* Ga in Ti at 900 K: ML-r²SCAN free energy of segregation to grain boundaries -0.26 eV
* C solute in hcp Co at 600 K: ML-r²SCAN free energy of segregation to grain boundaries -0.56 eV
* Cd in Co at 900 K: ML-r²SCAN free energy of segregation to grain boundaries -0.66 eV
* silicon in nickel at 400 K: ML-r²SCAN free energy of segregation to grain boundaries -0.43 eV
* sulfur in tungsten at 600 K: ML-r²SCAN free energy of segregation to grain boundaries -2.93 eV
* gallium in gold at 500 K: ML-r²SCAN free energy of segregation to grain boundaries -0.29 eV
* germanium in palladium at 600 K: ML-r²SCAN free energy of segregation to grain boundaries -0.60 eV
* gallium in copper at 450 K: ML-r²SCAN free energy of segregation to grain boundaries -0.23 eV
* Ge in hcp Co at 500 K: ML-r²SCAN free energy of segregation to grain boundaries -0.29 eV
* Co in Ti at 800 K: ML-r²SCAN free energy of segregation to grain boundaries -0.66 eV
* Tc in Ti at 600 K: ML-r²SCAN free energy of segregation to grain boundaries -0.44 eV
* Na in Ta at 600 K: ML-r²SCAN free energy of segregation to grain boundaries -1.02 eV